Estimated by a model fitted to DFT

ML-predicted r2SCAN+rVV10 gives cubic PtSn2(110) grown on wurtz-stannite AgCd2GaS4(100) (remark: this method failed a lab check: work of separation) a work of separation of 0.63 J/m².
ML-predicted r2SCAN+rVV10 predicts that cubic lanthanum hafnate (110) grown on cubic LuNiSb(110) has a work of separation of 1 J/m².